Machine-learning estimates, not calculations

Formula & Theory & Remark & Ideal work of separation (W$_{sep}$) [J m⁻²] \\
\hline
CuAu$_{3}$(111) [Pm$\bar{3}$m]/MoO$_{2}$(10$\bar{1}$) [P2$_{1}$/c] junction & surrogate r2SCAN+rVV10 & - & 0.9 \\
Ca$_{3}$V$_{2}$O$_{8}$(100) [C2/m]/Bi$_{2}$O$_{2}$Te(112) [I4/mmm] junction & surrogate r2SCAN+rVV10 & - & 1.17 \\
Sn(101) [I4$_{1}$/amd]/NbN(10$\bar{1}$0) [P$\bar{6}$m2] junction & surrogate r2SCAN+rVV10 & - & 1.11 \\
LaSn$_{3}$(111) [Pm$\bar{3}$m]/BaTe(100) [Fm$\bar{3}$m] junction & surrogate r2SCAN+rVV10 & this method failed a lab check: work of separation & 0.54 \\